zinc gallate in Fd3̄m, Li dopant on a Zn site | ML-r2SCAN with HSE06 band edges (remark: further charges may be stable) | (−/0) CTL above the VBM 0.9 eV